Estimated by a model fitted to DFT

1. tetragonal CrO2 (110) on top of hexagonal YCuO2 (11-22): ML-estimated r²SCAN+rVV10 (remark: this method failed a lab check: work of separation) work of separation 2.01 J/m²
2. Pnma ThS2(100) on Fm-3m BaO(100): ML-estimated r²SCAN+rVV10 work of separation 0.42 J/m²
3. bcc K (110) on top of InSe (0001) (P63/mmc): ML-estimated r²SCAN+rVV10 (remark: this method failed a lab check: work of separation) work of separation 0.65 J/m²
4. P4/mbm YB4(110) on P4/mmm FePd(001): ML-estimated r²SCAN+rVV10 work of separation 4.48 J/m²